Estimated by a model fitted to DFT

crystal & symmetry & system & method & remark & result \\
\hline
beta-Ga2O3 & - & Ti-W pair (Ti_{Ga}–W_{Ga}) & ML-HSE06 & shallow levels aren't counted & (+4/+3) level relative to the valence band maximum 1.5 eV \\
CaF2 & Fm-3m, no. 225 & P-Sn pair (P_{F}–Sn_{Ca}) & ML-estimated HSE06 & shallow levels aren't counted & (+8/+6) level relative to the valence band maximum 1.47 eV \\
bixbyite In2O3 & Ia-3 & I on O's site next to Li on In's site & estimated HSE06 & shallow levels aren't counted & (+1/-1) level relative to the valence band maximum 1.68 eV \\
HfO2 & Pca21 & vacancy of Hf next to interstitial O & estimated HSE06 & shallow levels aren't counted & (-2/-4) level relative to the valence band maximum 2.31 eV \\
h-BN & - & Ga-H pair (Ga_{N}–H_{i}) & ML-predicted HSE06 & shallow levels aren't counted & (+1/0) level relative to the valence band maximum 2.54 eV \\
4H-SiC & P63mc & As on Si's site next to O on Si's site & ML-predicted HSE06 & shallow levels aren't counted & (+3/+2) level relative to the valence band maximum 0.1 eV \\
diamond cubic Si & Fd-3m, no. 227 & complex of interstitial C and interstitial vanadium & surrogate HSE06 & shallow levels aren't counted & acceptor ionization energy (0/-1) 1.06 eV \\
2H-WS2 & - & Ge-La pair (Ge_{W}–La_{W}) & ML-estimated HSE06 & shallow levels aren't counted & acceptor ionization energy (0/-1) 0.33 eV \\
monoclinic ZrO2 & P21/c & Be on Zr's site next to Cd on Zr's site & ML-predicted HSE06 & shallow levels aren't counted & acceptor ionization energy (0/-1) 1.21 eV \\
wurtzite AlN & P63mc & N on Al's site next to Y on Al's site & surrogate HSE06 & shallow levels aren't counted & acceptor ionization energy (0/-1) 3.1 eV \\
β-Si3N4 & P63/m & Hf on Si's site next to a vacancy of N & surrogate HSE06 & shallow levels aren't counted & (-1/-2) level relative to the valence band maximum 4.34 eV \\
HfZrO4 & Pc & Ge on Hf's site next to a vacancy of Hf, an ordered alloy & ML-predicted HSE06 & shallow levels aren't counted & acceptor ionization energy (0/-1) 1.65 eV \\
cubic Y2O3 & Ia-3, no. 206 & Ti-Zr pair (Ti_{Y}–Zr_{Y}) & ML-predicted HSE06 & shallow levels aren't counted & acceptor ionization energy (0/-1) 5.27 eV \\